A fitted model's guesses (not calculations).

monoclinic Au2Sr4Ba in P21/m, no. 11, (013) slab
functional: an ML model of the study of adsorption in HSE06 (starting from r²SCAN's structures)
E_ads of CH3 (HSE06): 0.2 eV

triclinic Ni5V2Nb2Ba5O22 in P-1, no. 2, (010) slab
functional: an ML model of the study of adsorption in HSE06+D4 (starting from r²SCAN's structures)
HSE06-D4 adsorption energy of CO: -1.1 eV

rhombohedral Pt24LuLa7O7 in R-3m, no. 166, (10-17) slab
functional: ML-RPBE
H adsorption energy (RPBE): -0.6 eV

tetragonal Au2NaGe2 in P4/nmm, no. 129, (100) slab
functional: ML-RPBE
O adsorption energy (RPBE): 0.2 eV

orthorhombic TiHf2H3 in Immm, no. 71, (010) slab
functional: an ML model of the study of adsorption in HSE06+D4 (starting from r²SCAN's structures)
S adsorption energy (HSE06+D4): -3.7 eV

cubic Nb3N in Fm-3m, no. 225, (110) slab
functional: an ML model of the study of adsorption in HSE06+D4 (starting from r²SCAN+rVV10's structures)
O adsorption energy (HSE06+D4): -2.8 eV

orthorhombic Zn8Ru3La3 in Immm, no. 71, (110) slab
functional: ML-RPBE
O adsorption energy (RPBE): -1.3 eV

orthorhombic Cu4Te3S in Pmn21, no. 31, (010) slab
functional: ML-r2SCAN
E_ads(O) from r2SCAN: 1.5 eV